Crystal, Functional, Remark, Separation work [J m-2]
I4/mmm NbPd3(112)/P6_3/mmc WSe2(0001) junction, ML-r2SCAN+rVV10, this method failed a lab check, 1.0
Fm-3m TiN(100) on P-3m1 La2O2S(0001), ML-r2SCAN+rVV10, this method failed a lab check, 1.0
Fm-3m CsF(100)/R-3m SrCN2(11-20) junction, ML-r2SCAN+rVV10, this method failed a lab check, 0.6
P2_1/c La2SiO5(010)/Pm-3m HoRh(111) junction, ML-r2SCAN+rVV10, this method failed a lab check, 1.6
Fm-3m BaS(100)/F-43m InAs(100) junction, ML-r2SCAN+rVV10, this method failed a lab check, 0.7
P6/mmm TaB2(10-11)/Pnma Ni2Si(100) junction, ML-r2SCAN+rVV10, this method failed a lab check, 3.4
P4_2/mnm MgTa2O6(101)/Pm-3m HoTl(110) junction, ML-r2SCAN+rVV10, this method failed a lab check, 1.9
Fddd Ag2SeO4(001)/P2_13 ZrOS(110) junction, ML-r2SCAN+rVV10, this method failed a lab check, 1.3